Estimates from a network trained on simulations for known or invented materials (not simulated directly)

When Zr6Mn2ZnPd4W [P21/m] is calculated with ML-r2SCAN, the energy width ΔE of the hyperbolic window is 0.000 eV.